# Approximate values from a learned model for materials that may not exist

## Zr4Mg2Ga5 (space group P2/m)
ML-DFT-r2SCAN results
shear modulus G: 60 GPa

## TiIrS<sub>4</sub> (space group No. 10)
ML-r2SCAN+rVV10 results
shear modulus G: 24.6 GPa

## SrY<sub>4</sub>Se<sub>6</sub> (space group No. 194)
ML-r2SCAN+rVV10 results
shear modulus G: 33.2 GPa

## K<sub>2</sub>Zn<sub>3</sub>As<sub>3</sub> (space group No. 193)
ML-r2SCAN+rVV10 results
shear modulus G: 20.5 GPa

## TiNb2C3 (space group I4/mmm)
ML-DFT-r2SCAN results
shear modulus G: 216 GPa

## NaTi9Ta4NS25 (space group P1)
ML-DFT-r2SCAN results
shear modulus G: 17.7 GPa

## CaAg4Al8 (space group I4/mmm)
ML-DFT-r2SCAN results
shear modulus G: 51 GPa

## magnesium tetraborate (MgB<sub>4</sub>O<sub>7</sub>) (space group No. 63)
ML-r2SCAN+rVV10 results
shear modulus G: 151 GPa

## RhIrB (space group P21/m)
ML-DFT-r2SCAN results
shear modulus G: 93 GPa

## Pd<sub>6</sub>Tl<sub>2</sub>O (space group No. 123)
ML-DFT-r2SCAN results
shear modulus G: 35.3 GPa

## Ti<sub>2</sub>SbSe<sub>6</sub> (space group No. 12)
ML-DFT-r2SCAN results
shear modulus G: 14.3 GPa

## La<sub>4</sub>MnZn<sub>3</sub>Ag<sub>3</sub> (space group No. 25)
ML-DFT-r2SCAN results
shear modulus G: 15.4 GPa